# ML estimates

We ran an ML model of a dielectric-dependent hybrid + spin-orbit coupling on the LaGaO3/SrSnO3 heterojunction, pseudomorphic on LaScO3(001) (remark: this method failed a lab check) and found that its valence band offset ΔEv (positive if lower in SrSnO3) is 0.7 eV.